Estimated by a model fitted to DFT

Compound	Theory	Ideal work of separation [J m-2]
cubic LuPd(100) grown on tetragonal FePd(001)	ML-estimated r²SCAN+rVV10	3.35